Surrogate-model predictions

Compound, Symmetry, Case, Method, Remark, Result
argutite (germanium(IV) oxide), -, P–C defect pair (P_Ge–C_O), ML-predicted DFT-HSE06, -, binding energy of the complex for (C_O-P_Ge)••• from C_O•• + P_Ge• (> 0 is attractive) 0.37 eV
monoclinic ZrO2, P21/c, F on O's site next to P on O's site, ML-estimated DFT-HSE06, -, binding energy of the complex for Fermi energy at the conduction band edge (> 0 is attractive) 0.32 eV
diamond cubic Si, Fd-3m, interstitial Fe next to interstitial N, ML-DFT-HSE06, shallow levels aren't counted, transition level ε(+/0) measured down from the CBM 0.59 eV
α-gallium mononitride, -, Y–Cd defect pair (Y_Ga–Cd_Ga), ML-DFT-HSE06, shallow levels aren't counted, transition level ε(0/−) measured from the VBM 0.5 eV
zinc-blende ZnSe, -, "diffusion of the S_Se-V_Se complex, doubly negative", surrogate DFT-r2SCAN, -, migration barrier 2.49 eV
3C-carborundum, -, N–Cl defect pair (N_Si–Cl_C), ML-DFT-HSE06, shallow levels aren't counted, transition level ε(2+/+) measured from the VBM 1.34 eV
low quartz (silicon(IV) oxide), -, Y–B defect pair (Y_Si–B_Si), estimated DFT-HSE06, -, binding energy of the complex for (B_Si-Y_Si)′′ from B_Si′ + Y_Si′ (> 0 is attractive) -0.58 eV
antiferrodistortive strontium titanium trioxide, -, Si–Mg defect pair (Si_Sr–Mg_Ti), estimated DFT-HSE06, -, binding energy of the complex for (Mg_Ti-Si_Sr)•• from Mg_Ti× + Si_Sr•• (> 0 is attractive) 0.62 eV
cubic scandium sesquioxide, -, Ga–Cu defect pair (Ga_Sc–Cu_Sc), estimated DFT-HSE06, -, binding energy of the complex for neutral pair from neutral constituents (> 0 is attractive) 0.38 eV
InGaZnO4, #10, "K replacing Zn next to La replacing Ga, chemically ordered alloy", estimated DFT-HSE06, -, binding energy of the complex for (K_Zn-La_Ga)× from K_Zn× + La_Ga× (> 0 is attractive) 0.27 eV
Cu2O, Pn-3m, Mo on Cu's site next to S on O's site, estimated DFT-HSE06, -, binding energy of the complex for Fermi energy at the valence band edge (> 0 is attractive) -0.03 eV
garnet Y3Al5O12, -, "W diffusing interstitially, net charge +6", ML-predicted DFT-r2SCAN, -, migration barrier 1.96 eV
zinc-blende Si0.5Ge0.5, F-43m, "Cr–Pt defect pair (Cr_i–Pt_Si), modeled as an ordered alloy", ML-predicted DFT-HSE06, shallow levels aren't counted, transition level ε(+/0) measured from the VBM 0.28 eV
wurtzite AlN, P63mc, B on Al's site next to O on N's site, ML-DFT-HSE06, shallow levels aren't counted, transition level ε(+/−) measured from the VBM 5.05 eV
zircon-type hafnium(IV) silicate, -, Be–B defect pair (Be_Si–B_Hf), ML-estimated DFT-HSE06, -, binding energy of the complex for (B_Hf-Be_Si)• from B_Hf× + Be_Si• (> 0 is attractive) 1.78 eV
diamond-cubic Ge, Fd-3m, interstitial Fe next to interstitial Li, ML-DFT-HSE06, -, binding energy of the complex for (Fe_i-Li_i)• from Fe_i× + Li_i• (> 0 is attractive) 0.19 eV